Please note that all values here are machine-learned estimates of the indicated method's results, not actual calculations or measurements. Some random noise has been added.

For a Mo-for-Ga substitution adjacent to an O-for-Sb substitution in zinc-blende GaSb, the estimated HSE06 hybrid DFT binding energy Eb for neutral defects (positive = bound) is about 1.1 eV.
The estimated r2SCAN+rVV10 value of the relaxed interfacial work of separation for La2O3 (0001) covered first with 5.6e14 aluminum atoms per square centimetre and then with Ir (111) (remark: this method failed a lab check: a work of adhesion's change between two substrates) is 1.9 J/m².
The estimated HSE06 hybrid DFT pairing energy (neutral defects, positive means attraction) for the Ni-As pair (Ni(i)–As(Si)) in diamond cubic Si (#227) is 0.22 eV.
This section concerns a monovacancy with one Bi and two Ge substituted in its first shell in diamond cubic Si (Fd-3m) (remark: all defects neutral), whose total cluster binding energy in estimated HSE06 hybrid DFT is 3.1 eV.
For substitutional magnesium on the Si site at the Si (100) face beneath a layer of NbAu2 (remark: an idealized interface), we find the estimated r2SCAN meta-GGA bulk-to-interface segregation energy to be about -3.27 eV.
The binding energy of the complex for neutral defects (energy cost of separating the pair) obtained with estimated HSE06 hybrid DFT for the In–F complex (In_C–F_i) in carbon (#227) is about 2.0 eV.
In the case of the complex formed when iron at an interstitial site joins a complex of one vacancy and two Be on adjoining lattice sites in Si-I (remark: all defects neutral), the stepwise interstitial binding energy from estimated HSE06 hybrid DFT is about 2.1 eV.
The estimated HSE06 hybrid DFT data give the E_bind for neutral defects (energy released on pairing) for N on C's site next to W on Si's site in 3C-SiC (F-43m) as 2.13 eV.
Going by estimated HSE06 hybrid DFT, the Eb for neutral defects (positive = bound) for the (Bᵢ–Hf_B) defect complex in zinc blende BN should be 0.57 eV.
Density functional theory with estimated HSE06 hybrid DFT puts the E_bind (neutral pair from neutral constituents, energy released on pairing) for Nb at an interstitial site neighboring H at an interstitial site in gallium mononitride at 1.93 eV.
